Estimates, from a fitted model

ML-estimated refractive index
As4P6Pb8C3O17 = 2.31
V2Ag8Se9 = 2.99
Li4K2CuCl4O2 = 1.64
Er2SSe2 = 2.68
SrSc2Se4 = 2.82
SrLaBiS2F4 = 2.25
TeSbBr = 3.69
N2Li12NiBr4O2 = 1.86
Hf3H2O7 = 2.01
RbNaSO4 = 1.50
Cs2WO4 = 1.66
SbHO2 = 2.00
Li2ZnAlF7 = 1.39
Cs0.92K0.08F = 1.48
Ca2Fe3Bi2Br3O17 = 2.07
Na2Zn(CO3)2 = 1.61
K1.75Li0.25BeC4O8 = 1.56
Cl0.8I1.2O7 = 1.77
K3NiC3N3O4 = 1.56
KIn(SiO3)2 = 1.67
Mn2O12Rb2Se3 = 1.69
KSr2TiSi2O8F = 1.74
SrMg(SO3)2 = 1.63
Mo2PbO6 = 2.33
TaH4ClO4 = 1.73
LiSc(GeO3)2 = 1.79
Rb2TcCl6 = 1.79
Cs2CaS2O8 = 1.56
KTb(WO4)2 = 2.03
RbOSiN = 1.74
CsPH2OF6 = 1.34
Cs3GdCl6 = 1.57